1. Al₀.₄₂Se₀.₃₁Ag₀.₂₇ glass: ML-r²SCAN+rVV10 (remark: a learned potential made the glass) formation energy -0.46 eV/atom
2. Rh(111)/Mo-terminated Mo₂B(001) interface: ML-r²SCAN+rVV10 (remark: this method failed a lab check) work of separation 5.85 J/m²
3. I-42d AgAlSe2(110) on P63/mmc WSe2(0001): ML-r²SCAN+rVV10 (remark: this method failed a lab check) work of separation 0.22 J/m²
4. calcium zirconium oxide (space group Pnma): ML-r2SCAN electron effective mass 0.82 m_e
5. YPt₅Ge (space group P4/mmm), (001) surface: ML-RPBE adsorption energy of CO by RPBE -1.14 eV
6. Te₀.₄₃Se₀.₂₆Ge₀.₂Sb₀.₁₁ glass: ML-r²SCAN+rVV10 (remark: a learned potential made the glass) Young's modulus 18.8 GPa
7. Si₀.₈₈Y₀.₁₂Ox glass: ML-r2SCAN (remark: a learned potential made the glass) formation energy -3.01 eV/atom
8. Sb₀.₅₁S₀.₂₈As₀.₂₁ glass: ML-r²SCAN+rVV10 (remark: a learned potential made the glass) density 5.06 g/cm³
9. cadmium germanium diphosphide (space group I4̄2d), P antisite on the Cd site (P_Cd), in the growth that favours it most: ML-r²SCAN+rVV10 with HSE06 band edges (remark: further charges may be stable) formation energy with Fermi level in mid gap 2.09 eV
10. VO(NbO4) (space group P4/n), S on O's site: ML-DD-RSH-CAM (remark: further charges may be stable) transition level above valence band (+1/0) 2.84 eV
11. Cu(O₂)F₂ (space group C2/m): ML-r²SCAN+rVV10 electron effective mass 11.7 m_e
12. TiAu₂Al₅ (space group P4/nmm): ML-r2SCAN bulk modulus 124 GPa
13. CaNi₃As₂ (space group C2/m), (001) surface: an ML model of the study of adsorption in HSE06+D4 (starting from r²SCAN+rVV10's structures) adsorption energy of S by HSE06+D4 -1.92 eV
14. Y₃Si₅/InAlP₂(110) Schottky contact: ML-r2SCAN interface energy -0.12 J/m²
15. Sc₂RhAu₂ (space group I4/mmm): ML-r2SCAN shear modulus 44.7 GPa
16. monolayer SnS₂ supported on Bi(0001): ML-r²SCAN+rVV10 with HSE06 band edges (remark: this method failed a lab check) electron barrier 0.20 eV
17. MgNiCoSi₃ (space group I4/mmm): ML-r2SCAN resistivity at 300 K 23.9 μΩ cm
18. monolayer HfS₂ supported on Cd(0001): ML-r²SCAN+rVV10 with HSE06 band edges (remark: this method failed a lab check) electron barrier 0.23 eV
19. CaHgO₂ (space group R3̄m), (011̄2) surface: ML-r2SCAN ionization potential 5.50 eV
20. Hf3V8Mo (space group R3m): ML-r2SCAN formation energy 0.02 eV/atom
21. Sr6Ca12Po3Te10Se5 (space group P-1): ML-r²SCAN+rVV10, with PBEsol+U's ε∞ static dielectric constant 12.6
22. Al₆SiPd₂Rh₃ (space group Cm): ML-r2SCAN formation energy -0.84 eV/atom
23. ThRu₄Ga₁₀P₂ (space group Pmmm): ML-r2SCAN formation energy -0.50 eV/atom
24. monolayer HfSe₂ supported on Mg(0001): ML-r²SCAN+rVV10 with HSE06 band edges (remark: this method failed a lab check) electron barrier 0.19 eV
25. Sr0.5Pb0.5TiO3/CaZr0.75Ti0.25O3 on K0.5Ag0.5NbO3(001): an ML model of a dielectric-dependent hybrid+SOC (remark: this method failed a lab check) hole barrier from the first layer into the second 1.37 eV
26. aluminum lanthanum silicon oxynitride glass (Al₀.₆₂La₀.₂₅Si₀.₁₃O₁.₀₈₁N₀.₃₂₃): ML-r²SCAN with HSE06's shift (remark: a learned potential made the glass; this method failed a lab check) estimated Tauc gap 4.76 eV
27. HfAl₃ZnGa₂Sb₇ (space group Cm): ML-r2SCAN bulk modulus 54 GPa
28. Tl2Zr(BO3)2 (space group R-3m): ML-r²SCAN+rVV10 electron effective mass 0.86 m_e
29. Mg₈Hg₇PbSi₁₆As₃₂ (space group I4̄): ML-r²SCANh estimated band gap 0.51 eV
30. Bi₂P₄O₁₃ (space group C2/c), substitutional Eu on the Bi site (Eu_Bi), in the growth that favours it most: ML-r²SCAN with HSE06 band edges (remark: further charges may be stable) formation energy with Fermi level in mid gap 0.21 eV
31. In0.875Ga0.125As0.4375P0.5625/In0.25Ga0.75As on InP(001): ML-HSE06+SOC (remark: this method failed a lab check) electron barrier from the first layer into the second -0.06 eV
32. V₅Cu (space group Cmmm): ML-r2SCAN estimated band gap 0.00 eV